Estimated by a model fitted to DFT

monoclinic HfO2, Cd atom occupying a Hf site paired with a K_i interstitial by estimated HSE06 (remark: shallow levels aren't counted) -> +1/-1 thermodynamic level (from VBM) 0.87 eV
2H-AlN, nearest-neighbour configuration of Mn occupying one Al site and a single Nb atom replacing Al by ML-predicted HSE06 -> binding energy associated with Mn_Al(-1) + Nb_Al(0) → Mn_Al–Nb_Al(-1) 0.4 eV
3C-SiC (space group F-43m), complex of a B_Si substitution and an Y atom occupying a C site by estimated HSE06 -> fixed-charge binding energy for B_Si(0) + Y_C(+2) → B_Si–Y_C(+2) 3.41 eV
β-Ga2O3, Cl atom occupying an O site paired with Mo on the Ga site by surrogate HSE06 (remark: shallow levels aren't counted) -> transition level above valence band (+2/+1) 2.57 eV